1. (102)-oriented Ni4IrPt5 surface in P4/mmm: ML-RPBE adsorption energy of HCOO by RPBE -0.89 eV
2. (112)-oriented YNi4Pd8 surface in I4/mmm: an ML model of the study of adsorption in HSE06+D4 (starting from r2SCAN's structures) adsorption energy of CO by HSE06+D4 -2.20 eV
3. (101)-oriented Cs2Pt3O8 surface in C2/m: an ML model of the study of adsorption in HSE06+D4 (starting from r2SCAN's structures) adsorption energy of S by HSE06+D4 -0.71 eV
4. (100)-oriented Cd2SiS4 surface in P2_1: an ML model of the study of adsorption in HSE06+D4 (starting from r2SCAN's structures) adsorption energy of S by HSE06+D4 0.91 eV
5. (20-21)-oriented BaPdAs surface in P-6m2: ML-RPBE adsorption energy of H by RPBE -0.13 eV
6. (121)-oriented CoFe4 surface in I4/m: ML-RPBE adsorption energy of CO by RPBE -1.51 eV
7. (103)-oriented PbCuOTe surface in P4/nmm: an ML model of the study of adsorption in HSE06 (starting from r2SCAN's structures) adsorption energy of CO by HSE06 -0.46 eV
8. Co2Ni2FeSi6 in R3m, (0001) surface: ML-r2SCAN adsorption energy of H by r2SCAN -0.39 eV
9. CaSiO3 in Cmme, (010) surface: an ML model of the study of adsorption in HSE06 (starting from r2SCAN's structures) adsorption energy of OH by HSE06 2.04 eV
10. (11-20)-oriented Ti3O4 surface in P6_3/m: ML-RPBE adsorption energy of N by RPBE -1.68 eV
11. ScRh in Pm-3m, (210) surface: an ML model of the study of adsorption in HSE06+D4 (starting from r2SCAN's structures) adsorption energy of H by HSE06+D4 -0.98 eV
12. (011)-oriented Nb2GaGe2Si surface in Pmma: ML-RPBE adsorption energy of C by RPBE 2.31 eV